Values estimated by a neural network for real and hypothetical materials.

ML-r2SCAN+rVV10 with HSE06 band edges predicts that tetragonal Ba<sub>4</sub>Sb<sub>2</sub>O(001) with a β-NaN<sub>3</sub>(01-12) overlayer, coincidence cell 2 has a hole barrier from NaN<sub>3</sub> into Ba<sub>4</sub>Sb<sub>2</sub>O of -3.23 eV.

ML-r2SCAN+rVV10 with HSE06 band edges gives h-YInO<sub>3</sub>(10-10) with an orthorhombic MoO<sub>3</sub>(100) overlayer a hole barrier from MoO<sub>3</sub> into YInO<sub>3</sub> of -1.93 eV.

ML-r2SCAN+rVV10 with HSE06 band edges gives scheelite-type ZrGeO<sub>4</sub>(001) with a tetragonal NbO<sub>2</sub>(101) overlayer a hole barrier from NbO<sub>2</sub> into ZrGeO<sub>4</sub> of 3.63 eV.

ML-r2SCAN+rVV10 with HSE06 band edges predicts that hexagonal BeO(10-10) with a tetragonal BiOCl(001) overlayer has a hole barrier from BiOCl into BeO of 0.01 eV.

ML-r2SCAN+rVV10 with HSE06 band edges gives Fd-3m MgAl2O4(100) on P4/nmm SnO(001) a hole barrier from MgAl<sub>2</sub>O<sub>4</sub> into SnO of -4.60 eV.

ML-r2SCAN+rVV10 with HSE06 band edges gives orthorhombic PdS<sub>2</sub>(001) with a kesterite Cu<sub>2</sub>ZnGeTe<sub>4</sub>(001) overlayer a hole barrier from Cu<sub>2</sub>ZnGeTe<sub>4</sub> into PdS<sub>2</sub> of 0.31 eV.

ML-r2SCAN+rVV10 with HSE06 band edges gives γ-Bi<sub>2</sub>MoO<sub>6</sub>(100) with a trigonal CaI<sub>2</sub>(0001) overlayer a hole barrier from CaI<sub>2</sub> into Bi<sub>2</sub>MoO<sub>6</sub> of 0.76 eV.

ML-r2SCAN+rVV10 with HSE06 band edges gives orthorhombic Au<sub>2</sub>O<sub>3</sub>(110) with a tetragonal BiOI(001) overlayer a hole barrier from BiOI into Au<sub>2</sub>O<sub>3</sub> of -0.81 eV.

ML-r2SCAN+rVV10 with HSE06 band edges gives anti-Ruddlesden-Popper Ca<sub>4</sub>P<sub>2</sub>O(001) with a rhombohedral CaPtF<sub>6</sub>(01-12) overlayer a hole barrier from CaPtF<sub>6</sub> into Ca<sub>4</sub>P<sub>2</sub>O of -3.38 eV.

ML-r2SCAN+rVV10 with HSE06 band edges gives tetragonal CuGaSe<sub>2</sub>(101) with a zinc-blende BeTe(110) overlayer, coincidence cell 2 a hole barrier from BeTe into CuGaSe<sub>2</sub> of 0.05 eV.

ML-r2SCAN+rVV10 with HSE06 band edges predicts that cubic RbHgF<sub>3</sub>(110) with an orthorhombic SrGd<sub>2</sub>O<sub>4</sub>(001) overlayer (remark: 4f levels left out) has a hole barrier from SrGd<sub>2</sub>O<sub>4</sub> into RbHgF<sub>3</sub> of 0.64 eV.

ML-r2SCAN+rVV10 with HSE06 band edges gives orthorhombic Sr<sub>3</sub>GeO(010) with a tetragonal LaOCl(001) overlayer a hole barrier from LaOCl into Sr<sub>3</sub>GeO of -5.12 eV.

ML-r2SCAN+rVV10 with HSE06 band edges gives P-43m Cu3TaS4(110) on Pm-3m SrTiO3(110) a hole barrier from Cu<sub>3</sub>TaS<sub>4</sub> into SrTiO<sub>3</sub> of 1.92 eV.

ML-r2SCAN+rVV10 with HSE06 band edges gives cubic PbSe(111) with a β-PbF<sub>2</sub>(110) overlayer a hole barrier from PbF<sub>2</sub> into PbSe of -3.26 eV.

ML-r2SCAN+rVV10 with HSE06 band edges gives monoclinic MnPS<sub>3</sub>(001) with a rhombohedral BaTiO<sub>3</sub>(11-20) overlayer a hole barrier from BaTiO<sub>3</sub> into MnPS<sub>3</sub> of -0.25 eV.

ML-r2SCAN+rVV10 with HSE06 band edges predicts that orthorhombic SrHfO<sub>3</sub>(010) with a cubic InSb(100) overlayer has a hole barrier from InSb into SrHfO<sub>3</sub> of 3.53 eV.

ML-r2SCAN+rVV10 with HSE06 band edges predicts that cubic NaCl(100) with an orthorhombic MgTi<sub>2</sub>O<sub>5</sub>(110) overlayer has a hole barrier from MgTi<sub>2</sub>O<sub>5</sub> into NaCl of 0.24 eV.

ML-r2SCAN+rVV10 with HSE06 band edges gives zircon-type YVO<sub>4</sub>(100) with a perovskite CaSnO<sub>3</sub>(001) overlayer a hole barrier from CaSnO<sub>3</sub> into YVO<sub>4</sub> of 0.26 eV.

ML-r2SCAN+rVV10 with HSE06 band edges gives cubic Si(100) with a rhombohedral MgB<sub>9</sub>N(01-15) overlayer a hole barrier from MgB<sub>9</sub>N into Si of -0.71 eV.

ML-r2SCAN+rVV10 with HSE06 band edges predicts that hexagonal MoTe<sub>2</sub>(0001) with a cubic GaSb(100) overlayer, coincidence cell 2 has a hole barrier from GaSb into MoTe<sub>2</sub> of 0.98 eV.

ML-r2SCAN+rVV10 with HSE06 band edges predicts that rhombohedral Al<sub>2</sub>O<sub>3</sub>(01-12) with a cubic Si(100) overlayer, coincidence cell 2 has a hole barrier from Si into Al<sub>2</sub>O<sub>3</sub> of 4.69 eV.

ML-r2SCAN+rVV10 with HSE06 band edges gives R-3c Ga2O3(01-12) on Amm2 BaTiO3(100) a hole barrier from Ga<sub>2</sub>O<sub>3</sub> into BaTiO<sub>3</sub> of -0.51 eV.

ML-r2SCAN+rVV10 with HSE06 band edges predicts that I-42d AgAlS2(101) on Fm-3m MgO(100) has a hole barrier from AgAlS<sub>2</sub> into MgO of 1.60 eV.

ML-r2SCAN+rVV10 with HSE06 band edges predicts that Cmc21 Si2N2O(100) on P-4m2 HgCdTe2(112) [zincblende (110)] has a hole barrier from Si<sub>2</sub>N<sub>2</sub>O into HgCdTe<sub>2</sub> of -2.32 eV.

ML-r2SCAN+rVV10 with HSE06 band edges predicts that cubic PbTe(110) with an orthorhombic GeSe(001) overlayer, coincidence cell 2 has a hole barrier from GeSe into PbTe of 0.14 eV.

ML-r2SCAN+rVV10 with HSE06 band edges gives cubic MgAl<sub>2</sub>O<sub>4</sub>(100) with a cubic GaSb(100) overlayer a hole barrier from GaSb into MgAl<sub>2</sub>O<sub>4</sub> of 4.53 eV.

ML-r2SCAN+rVV10 with HSE06 band edges predicts that trigonal SrMg<sub>2</sub>As<sub>2</sub>(0001) with a mullite-type Bi<sub>2</sub>Al<sub>4</sub>O<sub>9</sub>(001) overlayer has a hole barrier from Bi<sub>2</sub>Al<sub>4</sub>O<sub>9</sub> into SrMg<sub>2</sub>As<sub>2</sub> of -2.39 eV.

ML-r2SCAN+rVV10 with HSE06 band edges gives rhombohedral BaTiO<sub>3</sub>(11-20) with a tetragonal AlInP<sub>2</sub>(112) [zincblende (110)] overlayer, coincidence cell 2 a hole barrier from AlInP<sub>2</sub> into BaTiO<sub>3</sub> of 3.18 eV.

ML-r2SCAN+rVV10 with HSE06 band edges predicts that cubic GaP(110) with a hexagonal AgCoO<sub>2</sub>(0001) overlayer has a hole barrier from AgCoO<sub>2</sub> into GaP of -0.32 eV.

ML-r2SCAN+rVV10 with HSE06 band edges gives rhombohedral GeTe(11-20) with a sillenite Bi<sub>12</sub>SiO<sub>20</sub>(110) overlayer a hole barrier from Bi<sub>12</sub>SiO<sub>20</sub> into GeTe of -2.32 eV.

ML-r2SCAN+rVV10 with HSE06 band edges gives Fm-3m PbS(100) on I4/mcm Ba3TiS5(001) a hole barrier from PbS into Ba<sub>3</sub>TiS<sub>5</sub> of 0.43 eV.

ML-r2SCAN+rVV10 with HSE06 band edges gives Ibam Ba2ZnSb2(010) on Cmcm CaSO4(010) a hole barrier from Ba<sub>2</sub>ZnSb<sub>2</sub> into CaSO<sub>4</sub> of 5.54 eV.